Estimates, from a fitted model

Columns: ML-estimated enthalpy of formation [eV per atom]; ML-estimated tensile modulus [gigapascals]
Ti3Si: -0.52 185
MgBr2(H2O)6: -1.2 27.1
Ag3Al: -0.09 80
Sc5C3: -0.72 143
BrH4Ru(SO4)2: -1.2 36.9
Si2O3: -2.7 77
Ba2LiAlF8: -4.0 71
Ce2VNi9: -0.32 169
Cl2O3Te4: -0.78 39.8
LaO: -3.1 167
BrF: -0.58 15.4
Cs2AgErCl6: -2.2 29.6
LiSe2I8Cl: -0.27 14.7
FeGaO4Sn: -1.9 141
HoS3Rh (space group Pnma, #62): -1.4 126
Pd2Hg: -0.20 110